Neural-network predictions for known or invented materials:

Within ML-r²SCAN+rVV10 with HSE06 band edges, trigonal SiO2(10-10) with a cubic NaCl(110) overlayer, fit 3 is found to have a valence band lineup (film measured from the substrate) of 0.97 eV.

Within ML-HSE06 + SOC, the interface of Ga0.8125In0.1875P with Al0.1875Ga0.8125P0.875Sb0.125, coherently strained to (001)-oriented GaP (remark: this method failed a lab check) is found to have a conduction band lineup (second layer measured from the first layer) of -0.14 eV.

Within ML-r²SCAN+rVV10 with HSE06 band edges, the Co(10-10)/ML phosphorene junction (remark: this method failed a lab check) is found to have an electron barrier height of 0.61 eV.

BaYInGe [Cm] was studied in ML-DFT (r2SCAN), where its shear modulus μ equals 25.3 GPa.